Surrogate-model predictions

P6_3/mmc niobium diselenide (0001)/Fm-3m iridium(110) | surrogate r2SCAN+rVV10 | work of separation: 2.1 J/m²